Machine-learning estimates, not calculations

platinum tetrafluoride (110)/thallium indium disulfide (0001) junction
functional: estimated r2SCAN+rVV10
separation work: 1.36 J/m²

dizirconium silicide (101)/yttrium monoselenide (100) junction
functional: estimated r2SCAN+rVV10
separation work: 1.84 J/m²

hafnium(10-10)/osmium diphosphide (010) junction
functional: estimated r2SCAN+rVV10
remark: this method failed a lab check: work of separation
separation work: 3.81 J/m²

MgSe2(100)/ruthenium monosilicide (100) junction
functional: estimated r2SCAN+rVV10
separation work: 1.67 J/m²

Be(0001) on Sr-ended SrVO3(001) (cubic perovskite structure)
functional: estimated r2SCAN+rVV10
remark: this method has passed no lab check, and failed one on pairs that react
ideal work of separation (W_sep): 1.09 J/m²

antimony(0001)/B-terminated aluminium diboride-type niobium diboride (0001)
functional: estimated r2SCAN+rVV10
remark: this method has passed no lab check, and failed one on pairs that react
ideal work of separation (W_sep): 0.91 J/m²

Cmc21 Sr2Nb2O7(010) on R-3m KDyS2(10-14)
functional: estimated r2SCAN+rVV10
separation work: 0.83 J/m²

Pd13Te3(100)/cesium(100) junction
functional: estimated r2SCAN+rVV10
separation work: 1.44 J/m²

scandium trialuminide (100)/thorium dioxide (111) junction
functional: estimated r2SCAN+rVV10
remark: this method failed a lab check: work of separation
separation work: 1.15 J/m²

copper monotelluride (001)/Ba2NF(10-14) junction
functional: estimated r2SCAN+rVV10
remark: this method failed a lab check: work of separation
separation work: 0.7 J/m²

Fm-3m LaMg3(111) on Pm-3m ZrRu(110)
functional: estimated r2SCAN+rVV10
separation work: 2.58 J/m²

copper(111)/Si-terminated A15-type trimolybdenum silicide (110)
functional: estimated r2SCAN+rVV10
remark: this method has passed no lab check, and failed one on pairs that react
ideal work of separation (W_sep): 3.13 J/m²

titanium(10-10)/calcium hydride (001) junction
functional: estimated r2SCAN+rVV10
remark: this method failed a lab check: work of separation
separation work: 1.77 J/m²

P-6m2 ZrTe(10-11) on Pbcn Mo2C(111)
functional: estimated r2SCAN+rVV10
separation work: 3.25 J/m²

chromium monoboride (111)/yttrium diboride (10-11) junction
functional: estimated r2SCAN+rVV10
separation work: 3.23 J/m²

silica(110) (I-42d)/rubidium calcium fluoride (100) junction
functional: estimated r2SCAN+rVV10
separation work: 1.36 J/m²

rhombohedral alumina(01-12)/Ba2HfS4(001) junction
functional: estimated r2SCAN+rVV10
separation work: 1.07 J/m²

P42/mnm MoO2(100) on Fd-3m LaRh2(110)
functional: estimated r2SCAN+rVV10
separation work: 2.29 J/m²

dititanium oxide (10-10)/lanthanum niobate (010) junction
functional: estimated r2SCAN+rVV10
remark: this method failed a lab check: work of separation
separation work: 2.25 J/m²

rhodium(111)/Al-terminated γ-LiAlO2-type lithium aluminate (101)
functional: estimated r2SCAN+rVV10
remark: this method failed a lab check: a work of adhesion's change between two substrates
ideal work of separation (W_sep): 1.56 J/m²

RbYS2(11-20)/lithium cyanamide (101) junction
functional: estimated r2SCAN+rVV10
separation work: 0.55 J/m²

platinum(II) sulfide (110)/potassium tetrachloropalladate(II) (111) junction
functional: estimated r2SCAN+rVV10
separation work: 0.5 J/m²

Nb3S4(10-10)/diiridium phosphide (111) junction
functional: estimated r2SCAN+rVV10
separation work: 2.05 J/m²

ditungsten carbide (101)/zirconium(10-11) junction
functional: estimated r2SCAN+rVV10
separation work: 4.92 J/m²

lutetium monosulfide (100)/titanium trialuminide (101) junction
functional: estimated r2SCAN+rVV10
separation work: 1.61 J/m²

P-31m Ta2N(11-2-1) on C2/m TaSb2(20-1)
functional: estimated r2SCAN+rVV10
separation work: 2.54 J/m²

HoTl(110)/Ti2GaN(0001) junction
functional: estimated r2SCAN+rVV10
separation work: 3.16 J/m²

YPt2(111)/disilicon dinitride oxide (110) junction
functional: estimated r2SCAN+rVV10
remark: this method failed a lab check: work of separation
separation work: 3.13 J/m²

Pm-3m YPt3(111) on P-3m1 SrMg2N2(0001)
functional: estimated r2SCAN+rVV10
remark: this method failed a lab check: work of separation
separation work: 1.86 J/m²

tantalum nitride (11-20) (P-6m2)/nickel subsulfide (01-12) junction
functional: estimated r2SCAN+rVV10
separation work: 3.61 J/m²

tantalum disilicide (0001)/Sr4P2O(101) junction
functional: estimated r2SCAN+rVV10
remark: this method failed a lab check: work of separation
separation work: 1.46 J/m²

P213 OsSi(110) on F-43m Li2AgSb(110)
functional: estimated r2SCAN+rVV10
separation work: 1.94 J/m²